Surrogate-model predictions

surrogate r2SCAN+rVV10 run on hexagonal NiSb(101̄0)/orthorhombic Sr₂Ge(001) interface (remark: this method failed a lab check: work of separation) finished: ideal work of separation (W_sep) = 1.47 J m⁻²
surrogate r2SCAN+rVV10 run on P6/mmm ThNi2(10-11) on P63/mmc Ti(0001) finished: ideal work of separation (W_sep) = 3.71 J m⁻²
surrogate r2SCAN+rVV10 run on cubic Ir(111)/zinc-blende BeTe(100) interface (remark: this method failed a lab check: work of separation) finished: ideal work of separation (W_sep) = 2.3 J m⁻²
surrogate r2SCAN+rVV10 run on orthorhombic Ir₂Si(001)/cubic CaF₂(110) interface (remark: this method failed a lab check: work of separation) finished: ideal work of separation (W_sep) = 0.91 J m⁻²
surrogate r2SCAN+rVV10 run on tetragonal Fe₂B(001)/cubic TlBr(100) interface (remark: this method failed a lab check: work of separation) finished: ideal work of separation (W_sep) = 0.66 J m⁻²
surrogate r2SCAN+rVV10 run on cubic V₃Sb(100)/orthorhombic TiGe₂(111) interface finished: ideal work of separation (W_sep) = 3.34 J m⁻²
surrogate r2SCAN+rVV10 run on orthorhombic GdAlO₃(100)/rhombohedral Sr₃P₂O₈(011̄2) interface finished: ideal work of separation (W_sep) = 1.85 J m⁻²
surrogate r2SCAN+rVV10 run on Fm-3m TaC(100) on Pna21 ZnCl2(110) (remark: this method failed a lab check: work of separation) finished: ideal work of separation (W_sep) = 0.7 J m⁻²